Estimates, from a fitted model

compound | ML-estimated lattice constant c [Å]
C$_{50}$N$_2$ (P$\bar{4}$n2, tetragonal): 7.2
ErBiAu (P6$_3$mc, hexagonal): 7.6
BaGd$_2$F$_8$ (I$\bar{4}$, tetragonal): 9.3